# Learned estimates of DFT results for real and hypothetical materials

At the ML-r2SCAN+rVV10 level, the Hf_Ti–Ti_Hf double antisite in LiHf$_{2}$TiSe$_{6}$ in P$\bar{3}$m1 (charge: 0) shows a swap energy ΔE$_{swap}$ for two nearby atoms of 0.0 eV. According to ML-r2SCAN with HSE06 band edges, CuAl on Si(001) (remark: this method failed a lab check) has a Φ$_{Bn}$ of 0.5 eV. According to ML-r2SCAN meta-GGA, the crystalline Zn$_{3}$Ti/amorphous Al$_{2}$O$_{3}$ interface (remark: a learned potential made the glass; this method failed a lab check) has an effective workfunction Φ$_{eff}$ of 3.9 eV. At the ML-PBEsol+SOC level, NbSn in P2$_{1}$3 shows a ρ(300 K) of 35 μΩ cm. According to an ML model of a dielectric-dependent hybrid+SOC, the SrGe$_{0.75}$Hf$_{0.25}$O$_{3}$/YScO$_{3}$ heterojunction, pseudomorphic on K$_{0.5}$Ag$_{0.5}$TaO$_{3}$(001) (remark: this method failed a lab check) has an E$_{c}$(YScO$_{3}$) - E$_{c}$(SrHf$_{0.25}$Ge$_{0.75}$O$_{3}$) of 2.4 eV. At the ML-r2SCAN, without spin-orbit coupling, over all directions level, Rb$_{2}$CoPO$_{4}$ in Pmn2$_{1}$ shows an electron effective mass m* of 6 mₑ. At the ML-r2SCAN+rVV10 with HSE06 band edges level, a N dopant on a S site (NS) in AuPS$_{4}$ in P$\bar{1}$ (remark: further charges may be stable) shows a (0/−1) acceptor level above the valence band of 1.1 eV. At the ML-r2SCAN+rVV10 level, FrMnAs in P4/nmm shows a bulk modulus B of 27 GPa.